Surrogate-model predictions.

ML-DFT-r2SCAN run on Sr₂YZr₉ in #166 finished: interband contribution to ε2 at 1 eV = 43
ML-DFT-r2SCAN run on NbRhTaTi in #115 finished: interband contribution to ε2 at 1 eV = 61
ML-DFT-r2SCAN run on La5Mg in P4/mmm finished: interband contribution to ε2 at 1 eV = 46
ML-DFT-r2SCAN run on Ni6Ga8Si in R-3 finished: interband contribution to ε2 at 1 eV = 17
ML-DFT-r2SCAN run on Mg₁₀SrZn₂ in #69 finished: interband contribution to ε2 at 1 eV = 56
ML-DFT-r2SCAN run on Ca2Rh3GeSi4 in P-4m2 finished: interband contribution to ε2 at 1 eV = 39
ML-DFT-r2SCAN run on Ba3CaAlPb in R3m finished: interband contribution to ε2 at 1 eV = 20
ML-DFT-r2SCAN run on InNiTe3Pd3 in P21/m finished: interband contribution to ε2 at 1 eV = 40
ML-r2SCAN+rVV10 run on ordered SnTe₀.₂Se₀.₈ in #12 finished: interband contribution to ε2 at 1 eV = 23
ML-DFT-r2SCAN run on Ir₉NbSn₂ in #123 finished: interband contribution to ε2 at 1 eV = 37
ML-DFT-r2SCAN run on BaCuIn₁₁ in #12 finished: interband contribution to ε2 at 1 eV = 79
ML-DFT-r2SCAN run on GaIr₂LaY in #44 finished: interband contribution to ε2 at 1 eV = 34